Learned estimates of DFT results

With ML-r2SCAN+rVV10, we obtain for the platinum ditelluride/monolayer molybdenum ditelluride junction an unrelaxed work of adhesion of 0.28 J/m². With an ML model of a dielectric-dependent hybrid + SOC, we obtain for lanthanum scandate/potassium tantalate, (001) orientation, at the in-plane lattice constant of SrTiO3 (remark: this method failed a lab check) a conduction band lineup (KTaO3 measured from LaScO3) of -2.68 eV. With ML-r2SCAN+rVV10 with HSE06 band edges, we obtain for P4/mmm MnPt(001) on Fm-3m KF(100) (remark: this method failed a lab check) a φBn of 2.46 eV. With ML-DFT-r2SCAN, we obtain for KDA [Fdd2] an effective mass of electrons of 0.54 mₑ. With ML-HSE06 + SOC, we obtain for In0.8125Al0.125Ga0.0625As/AlAs1−xSbx (x = 0.875), (001) orientation, at the in-plane lattice constant of InAs (remark: this method failed a lab check) a valence band lineup (In0.8125Al0.125Ga0.0625As measured from AlAs0.125Sb0.875) of -0.16 eV. With ML-RPBE, we obtain for a (01-12)-oriented Hg2Li2Te3 surface [R-3m] a N adsorption energy (RPBE) of 2.11 eV. Calculations on GaPrF6 [Fm-3m] with ML-DFT-HSE06 yield an ε_inf of 1.92. With an ML model of the study of adsorption in HSE06+D4 (starting from r2SCAN's structures), we obtain for a (100)-oriented Pt2BaO4 surface [I4_1/a] a ΔE_ads of N (HSE06-D4) of 0.98 eV.